Estimated by a model fitted to DFT

According to surrogate r2SCAN, Cr migration by the interstitial mechanism in Y3Al5O12 [Ia-3d] (garnet, charge +3) has a hopping barrier for long-range diffusion of 1.08 eV.
At the estimated r2SCAN level, vacancy-mediated nickel diffusion in SiC [P63mc] (4H, on C's site, paired with a vacancy of C, charge 0) shows an energy barrier for diffusion (excluding formation) of 4.53 eV.
According to ML-predicted r2SCAN, diffusing Ta interstitials, q = +5 in HfZrO4 (ordered ferroelectric) has a long-range migration barrier of 2.51 eV.
According to surrogate HSE06, Ru(i) [+4] in GaN (wurtzite) has an energy barrier for diffusion (excluding formation) of 2.27 eV.
According to ML-estimated HSE06, vacancy-mediated carbon diffusion in Si3N4 [P63/m] (β-phase, on N's site, paired with a vacancy of N, charge 0) has a kinetic barrier to long-range diffusion of 5.06 eV.
At the ML-HSE06 level, vacancy-mediated K_C (V_C partner), q = -2 in C [Fd-3m] (diamond-cubic) shows a migration barrier of 8.25 eV.
According to estimated HSE06, Ge_int, q = +2 in ZrO2 (tetragonal) has a migration energy of 1.84 eV.
At the ML-estimated r2SCAN level, the As_Al-V_Al pair, q = -3 in α-Al2O3 shows a migration enthalpy of 2.55 eV.
According to surrogate HSE06, the 0 state of the Hf interstitial in Si2N2O [Cmc21] (orthorhombic) has a migration barrier of 1.17 eV.
According to ML-predicted HSE06, substitutional Ge on the Zn sublattice diffusing with a Zn vacancy with charge -2 in ZnSe (zinc-blende) has a diffusion barrier of 1.66 eV.
At the ML-estimated r2SCAN level, interstitial B in the +3 charge state in GeO2 [P3121] (α-quartz) shows a diffusion barrier of 0.88 eV.
At the estimated r2SCAN level, Br interstitial in charge state +1 in AlAs (zinc-blende) shows a diffusion barrier of 1.22 eV.
According to estimated r2SCAN, P atom at an interstitial site [+1] in AlN [P63mc] (wurtzite) has a long-range migration barrier of 1.21 eV.
According to ML-estimated HSE06, the interstitial S atom in the 0 charge state in GaSb [F-43m] (zinc-blende) has a migration enthalpy of 0.94 eV.
At the ML-HSE06 level, interstitial Se, q = 0 in germanium shows a migration barrier of 1.43 eV.
At the ML-predicted r2SCAN level, the -1 state of substitutional Nb on the Ga sublattice diffusing with a Ga vacancy in Ga2O3 (β-phase) shows a rate-limiting migration barrier of 2.74 eV.
According to ML-estimated r2SCAN, interstitially diffusing B with charge -1 in CdTe [F-43m] (zinc-blende) has a migration enthalpy of 0.77 eV.
According to ML-estimated r2SCAN, Sb_Au bound to a nearest-neighbour Au vacancy in fcc Au has a migration energy of 0.75 eV.
At the surrogate HSE06 level, diffusing C interstitials with charge +2 in BAs (zinc-blende) shows a hopping barrier for long-range diffusion of 1.33 eV.
According to ML-r2SCAN, Br_O with a neighbouring V_O carrying total charge -1 in MgO (rock-salt) has a diffusion barrier of 4.95 eV.
At the ML-estimated r2SCAN level, interstitial bismuth diffusion in In2O3 [Ia-3] (bixbyite, charge +5) shows a rate-limiting migration barrier of 1.94 eV.
At the ML-r2SCAN level, Ru atom at an interstitial site in charge state +2 in HfO2 (polar orthorhombic) shows a migration barrier of 3.28 eV.
According to ML-r2SCAN, mobile interstitial As in charge state +1 in ZrSiO4 [I41/amd] (zircon-type) has a kinetic barrier to long-range diffusion of 0.6 eV.
According to estimated r2SCAN, interstitial Lu in charge state +3 in Y2O3 [Ia-3] (bixbyite) has a hopping barrier for long-range diffusion of 1.96 eV.
At the ML-estimated HSE06 level, the interstitial Be atom, q = +2 in Cu2O (cuprite) shows an energy barrier for diffusion (excluding formation) of 0.66 eV.
According to ML-estimated r2SCAN, the interstitial Br atom in charge state +1 in ZnTe [F-43m] (zinc-blende) has a migration enthalpy of 0.59 eV.
According to estimated HSE06, tellurium migration by the vacancy mechanism in SiO2 [P3221] (α-quartz, on O's site, paired with a vacancy of O, charge +2) has an activation energy for migration of 4.03 eV.
At the ML-estimated r2SCAN level, Li(Sc) diffusing via V(Sc) carrying total charge -5 in Sc2O3 (bixbyite) shows an energy barrier for diffusion (excluding formation) of 1.84 eV.
According to surrogate HSE06, Ta(Zn) diffusing via V(Zn), q = +1 in zinc-blende ZnS has an energy barrier for diffusion (excluding formation) of 1.86 eV.
At the ML-predicted HSE06 level, F interstitial, q = +1 in GaP (zinc-blende) shows a kinetic barrier to long-range diffusion of 1.89 eV.
At the ML-estimated r2SCAN level, the Fe interstitial in the +3 charge state in wurtzite ZnO shows a migration barrier of 0.82 eV.
At the estimated r2SCAN level, diffusing Co interstitials with charge +1 in LiTaO3 (rhombohedral) shows an energy barrier for diffusion (excluding formation) of 1.34 eV.